Machine-learning estimates, not calculations

{"formula": "4H-SiC", "case": "nearest-neighbor pair of a K_i interstitial and a Si atom occupying a C site", "xc": "estimated HSE06", "remark": "shallow levels aren't counted", "E(+2/+1) − E_VBM [eV]": 0.01}
{"formula": "β-Si3N4", "case": "extra Li atom between lattice sites paired with one Nb atom in place of a host Si atom at nearest-neighbour distance", "xc": "estimated HSE06", "remark": "shallow levels aren't counted", "energy of the +1/0 transition above the valence band top [eV]": 3.24}
{"formula": "α-quartz SiO2", "case": "Zn_Si-H_i pair", "xc": "estimated HSE06", "remark": "shallow levels aren't counted", "thermodynamic charge transition level (0/-1) from the valence band [eV]": 1.54}
{"formula": "HfZrO4", "sg": "Pc", "case": "Li_Zr substitutional defect adjacent to N occupying one O site, an ordered alloy", "xc": "ML-HSE06", "remark": "shallow levels aren't counted", "(-2/-4) level measured from the valence band maximum [eV]": 2.83}
{"formula": "wurtzite GaN", "case": "nearest-neighbour pair of the Be_Ga substitutional defect and the Ga_i defect", "xc": "ML-HSE06", "remark": "shallow levels aren't counted", "position of the +2/0 level above the VBM [eV]": 2.94}
{"formula": "monoclinic HfO2", "case": "nearest-neighbor pair of a nitrogen atom at an interstitial site and lanthanum replacing a hafnium atom", "xc": "estimated HSE06", "remark": "shallow levels aren't counted", "transition level above valence band (+1/0) [eV]": 2.13}
{"formula": "2H-AlN", "case": "Mg substituting for Al paired with Ta replacing an Al atom", "xc": "surrogate HSE06", "remark": "shallow levels aren't counted", "0/-1 ionization level above the VBM [eV]": 4.91}
{"formula": "InGaZnO4", "sg": "P2/m", "case": "Be_i interstitial beside a vacancy on the In site, an ordered alloy", "xc": "surrogate HSE06", "remark": "shallow levels aren't counted", "(0/-1) level measured from the valence band maximum [eV]": 0.87}
{"formula": "sapphire (Al2O3)", "case": "complex of a Fe atom occupying an Al site and an O_i interstitial", "xc": "ML-estimated HSE06", "remark": "shallow levels aren't counted", "(-2/-3) level measured from the valence band maximum [eV]": 5.27}
{"formula": "zinc-blende GaAs", "case": "zinc substituting for gallium beside fluorine in place of one arsenic atom", "xc": "surrogate HSE06", "remark": "shallow levels aren't counted", "position of the +1/-1 level above the VBM [eV]": 1.06}
{"formula": "h-BN", "case": "C_N substitutional defect next to a single Ca atom replacing B", "xc": "surrogate HSE06", "remark": "shallow levels aren't counted", "transition level above valence band (+2/+1) [eV]": 0.56}